# Neural-network predictions for real and hypothetical materials (not simulated directly)

Formula; Space group; System; Theory; Result
Hf2CN; R-3m; (10-14) facet; ML-RPBE; energy of carbon adsorption with the revised Perdew–Burke–Ernzerhof (RPBE) functional 3.18 eV
Fe3S5; Cmmm; (221) facet; an ML model of the study of adsorption in HSE06 (starting from r2SCAN+rVV10's structures); ΔE_H* (HSE06) -0.43 eV
Ti6CuGe; Pm-3; (210) facet; an ML model of the study of adsorption in HSE06 (starting from r2SCAN's structures); ΔE_H* (HSE06) -1.25 eV
Zr5N4; I4/m; (001) facet; ML-RPBE; energy of sulfur adsorption with the revised Perdew–Burke–Ernzerhof (RPBE) functional -3.30 eV
V2Ni3; Cmcm; (101) facet; an ML model of the study of adsorption in HSE06+D4 (starting from r2SCAN's structures); adsorption energy ΔE_O calculated with HSE06+D4 -2.15 eV
WNi3; P63/mmc; (20-21) facet; ML-RPBE; DFT-RPBE OH adsorption energy -0.83 eV
Sc2ZnSi2; P4/mbm; (111) facet; ML-r2SCAN; E_ads(F) from r2SCAN -2.21 eV
Zr3H2; Immm; (010) facet; an ML model of the study of adsorption in HSE06+D4 (starting from r2SCAN's structures); adsorption energy ΔE_O calculated with HSE06+D4 -3.34 eV
CoTcO4; Cmcm; (010) facet; an ML model of the study of adsorption in HSE06 (starting from r2SCAN's structures); adsorption energy E_ads of NH3 calculated with the HSE06 hybrid functional -1.04 eV
Rh3Bi2Se2; C2/m; (001) surface; ML-RPBE; energy of hydrogen adsorption with the revised Perdew–Burke–Ernzerhof (RPBE) functional 0.38 eV
SrPt2Ru3; P6/mmm; (10-12) facet; an ML model of the study of adsorption in HSE06 (starting from r2SCAN's structures); adsorption energy E_ads of CO calculated with the HSE06 hybrid functional -2.56 eV
TiTaB4; Immm; (100) surface; ML-r2SCAN; E_ads(O) from r2SCAN -2.20 eV
Y5CoB2C2; P3; (10-10) facet; ML-RPBE; energy of nitrogen adsorption with the revised Perdew–Burke–Ernzerhof (RPBE) functional -1.81 eV
Sc2GeTe4; C2/m; (111) facet; an ML model of the study of adsorption in HSE06+D4 (starting from r2SCAN+rVV10's structures); adsorption energy ΔE_O calculated with HSE06+D4 0.40 eV
Ba6V3AgSb6Pt3; P1; (001) facet; an ML model of the study of adsorption in HSE06+D4 (starting from r2SCAN's structures); COOH adsorption energy (HSE06+D4) -1.48 eV
YCu3V4O12; Im-3; (111) surface; ML-r2SCAN; E_ads(S) from r2SCAN -0.57 eV